A fitted model's guesses for possibly hypothetical materials (not simulated directly)

compound, space group, functional, absorption of a small sphere in water (700 to 1350 nm) [μm²/μm³]
InNi5Y6, "Immm, #71", ML-r2SCAN meta-GGA, 9.6
Ba2TaZn5, "Cmcm, #63", ML-r2SCAN meta-GGA, 5.26
SrRhP2, P21/m, ML-r2SCAN meta-GGA, 7.09
Hg5Pd3PtTe, "Cmmm, #65", ML-r²SCAN+rVV10, 5.69
Au4Ba3Hf8SrZn4, "Imm2, #44", ML-r2SCAN meta-GGA, 5.47
Ge2Sc6SeTe3, "C2/m, #12", ML-r²SCAN+rVV10, 6.30
Y2MnGa10, C2/m, ML-r2SCAN meta-GGA, 3.40
Y2RhPt3In2, P3m1, ML-r2SCAN meta-GGA, 5.33